compound	symmetry	system	method	formation energy E$_f$ [eV]
IrPdV$_2$	P4/mmm	Va$_{\mathrm{V}}^{0}$ defect, V-rich	ML-DFT (r2SCAN)	2.45
BaFSi$_3$Zr	Fmmm	Va$_{\mathrm{Zr}}^{0}$ defect, Zr-rich	ML-DFT (r2SCAN)	3.36
Cd$_2$SeTe	Cm	Va$_{\mathrm{Te}}^{0}$ defect, Te-rich	ML-r2SCAN+rVV10	2.56
Hf$_2$InPt$_2$	P4$_2$/mnm	Va$_{\mathrm{Pt}}^{0}$ defect, Pt-rich	ML-DFT (r2SCAN)	2.91